Ra2SbI (R-3m) by ML-r2SCAN meta-GGA → electronic band gap at the r2SCAN level without SOC 1.36 eV
KCdBr2F (P21/m) by ML-r2SCAN meta-GGA → electronic band gap at the r2SCAN level without SOC 3.77 eV
ordered K₀.₅Na₀.₂₅Cs₀.₂₅I (P2/m) by ML-r2SCAN meta-GGA → electronic band gap at the r2SCAN level without SOC 4.41 eV
BaSO₄ (I4₁/amd) by ML-r2SCAN meta-GGA → electronic band gap at the r2SCAN level without SOC 6.37 eV
Rb₂SeO₃ (P-3m1) by ML-r2SCAN meta-GGA → electronic band gap at the r2SCAN level without SOC 4.70 eV
MnH₂ (Ibam) by ML-r2SCAN meta-GGA → electronic band gap at the r2SCAN level without SOC 1.20 eV
Rb₄Hf₂OBr₁₀ (I4/mmm) by ML-r2SCAN meta-GGA → electronic band gap at the r2SCAN level without SOC 3.55 eV
ScBN₅O₂ (P2₁) by ML-r2SCAN meta-GGA → electronic band gap at the r2SCAN level without SOC 1.22 eV
ordered Sr₀.₅Ca₀.₅ZnS₂ (Pnma) by ML-r2SCAN meta-GGA → electronic band gap at the r2SCAN level without SOC 2.80 eV
HI (Cmc2₁) by ML-r2SCAN meta-GGA → electronic band gap at the r2SCAN level without SOC 3.79 eV
SrMg₅Bi₄ (P-3m1) by ML-r2SCAN meta-GGA → electronic band gap at the r2SCAN level without SOC 0.49 eV
ordered Sr₀.₅Ca₀.₅HfO₃ (Pmn2₁) by ML-r2SCAN meta-GGA → electronic band gap at the r2SCAN level without SOC 4.91 eV
Li₅AgCl₆ (C2/m) by ML-r2SCAN meta-GGA → electronic band gap at the r2SCAN level without SOC 4.35 eV
In3Ga5O12 (Ia-3d) by ML-r2SCAN meta-GGA → electronic band gap at the r2SCAN level without SOC 2.47 eV
CsSnAs (C2/m) by ML-r2SCAN meta-GGA → electronic band gap at the r2SCAN level without SOC 0.30 eV
C₁₄H₁₂Cl₂S₂ (C2/c) by ML-r2SCAN meta-GGA → electronic band gap at the r2SCAN level without SOC 3.32 eV
CoGaS₃ (Pnma) by ML-r2SCAN meta-GGA → electronic band gap at the r2SCAN level without SOC 1.26 eV
SrSn9IrBr12F30 (Fm-3m) by ML-r2SCAN meta-GGA → electronic band gap at the r2SCAN level without SOC 0.61 eV
Ge₁₆H₁₆F₃NO₄ (P-1) by ML-r2SCAN meta-GGA → electronic band gap at the r2SCAN level without SOC 2.35 eV
Ba₂PbThO₆ (R-3) by ML-r2SCAN meta-GGA → electronic band gap at the r2SCAN level without SOC 2.95 eV
Ba₆SnTa₄O₁₈ (R-3m) by ML-r2SCAN meta-GGA → electronic band gap at the r2SCAN level without SOC 4.27 eV
SrCu₂Se₂ (I4/mmm) by ML-r2SCAN meta-GGA → electronic band gap at the r2SCAN level without SOC 0.83 eV
GaSbSe₃ (C2/m) by ML-r2SCAN meta-GGA → electronic band gap at the r2SCAN level without SOC 0.88 eV
CsZn₂(BO₃)Br₂ (R32) by ML-r2SCAN meta-GGA → electronic band gap at the r2SCAN level without SOC 4.32 eV
RbTlSnSe₃ (C2/c) by ML-r2SCAN meta-GGA → electronic band gap at the r2SCAN level without SOC 1.58 eV
HoB2Br6 (R3m) by ML-r2SCAN meta-GGA (remark: 4f levels left out) → electronic band gap at the r2SCAN level without SOC 2.76 eV
Rb₂LiSbCl₆ (Fm-3m) by ML-r2SCAN meta-GGA → electronic band gap at the r2SCAN level without SOC 3.23 eV
Re₂PCl₁₃ (P-1) by ML-r2SCAN meta-GGA → electronic band gap at the r2SCAN level without SOC 1.48 eV
Cs₂HgS₂ (Ibam) by ML-r2SCAN meta-GGA → electronic band gap at the r2SCAN level without SOC 2.44 eV
CdHCl (R3m) by ML-r2SCAN meta-GGA → electronic band gap at the r2SCAN level without SOC 2.85 eV
Cs₂CrO₄ (Pnma) by ML-r2SCAN meta-GGA → electronic band gap at the r2SCAN level without SOC 3.50 eV
Tl2BeCl4 (Pnma) by ML-r2SCAN meta-GGA → electronic band gap at the r2SCAN level without SOC 4.48 eV